{"compound": "Mg2NiTeO6", "space_group": "C2/m", "system": "(20-1) surface, from the bulk band edges", "method": "ML-r2SCAN+U", "ionization potential (IP) [eV]": 6.55}